Estimated by a model fitted to DFT

Pm3̄m NiAl(110) on Pnma SrSnO₃(001); ML-predicted r2SCAN+rVV10 (remark: this method failed a lab check: work of separation); work of separation 2.15 J/m²
P6̄m2 ZrTe(101̄1) on R3̄c IrF₃(101̄4); ML-predicted r2SCAN+rVV10 (remark: this method failed a lab check: work of separation); work of separation 4.68 J/m²
P3̄1m PbSb₂O₆(112̄0) on Pnnm PtO₂(100); ML-predicted r2SCAN+rVV10; work of separation 1.47 J/m²
Pd(111) in contact with MoSi₂(110); ML-predicted r2SCAN+rVV10 (remark: this method has passed no lab check, and failed one on pairs that react); work of separation 4.16 J/m²